According to ML-r²SCAN, Ni3Ag2Ga8 [Cmmm, orthorhombic] has an interband ε2 at 0.75 eV of 54.

According to ML-r²SCAN, Y6MgCoAs4Pd6 [Cm] has an interband ε2 at 0.75 eV of 21.1.

At the ML-r²SCAN level, TaTiNi8Au4 [Cm, monoclinic] shows an interband ε2 at 0.75 eV of 61.

According to ML-r²SCAN, YZnSn [P6_3mc, hexagonal] has an interband ε2 at 0.75 eV of 6.7.

At the ML-r²SCAN level, La2MnZn3Ni3P4 [Cm, monoclinic] shows an interband ε2 at 0.75 eV of 26.7.

At the ML-r²SCAN level, Sc3IrFe2 [P-3m1, trigonal] shows an interband ε2 at 0.75 eV of 48.6.

According to ML-r²SCAN, TiPd3Al [Cmcm] has an interband ε2 at 0.75 eV of 36.5.

At the ML-r²SCAN level, ZrTi2Ge2 [I4/mmm, tetragonal] shows an interband ε2 at 0.75 eV of 27.8.

According to ML-r²SCAN, Zr3Co2Zn9 [Immm, orthorhombic] has an interband ε2 at 0.75 eV of 56.

According to ML-r²SCAN, CaMg6In4 [P-6m2] has an interband ε2 at 0.75 eV of 52.

At the ML-r²SCAN level, ZrAl3GaCuTe3Pt [P-4m2, tetragonal] shows an interband ε2 at 0.75 eV of 10.4.

At the ML-r²SCAN level, Sr2CuTeS4 [I-4, tetragonal] shows an interband ε2 at 0.75 eV of 6.0.

According to ML-r²SCAN, La3Rh4Zn4 [Immm] has an interband ε2 at 0.75 eV of 47.9.

According to ML-r²SCAN, Zr6PdZn2 [P-62m, hexagonal] has an interband ε2 at 0.75 eV of 50.1.

According to ML-r²SCAN, Ca3Ni2Cu4 [C2/m, monoclinic] has an interband ε2 at 0.75 eV of 34.0.

According to ML-r²SCAN, La6YMg5 [Cmmm, orthorhombic] has an interband ε2 at 0.75 eV of 45.8.